Q: What does ML-r²SCAN and HSE06 give for Cs2Ga2SnAs2O9 (Fmm2)?
A: The static relative permittivity is 8.6.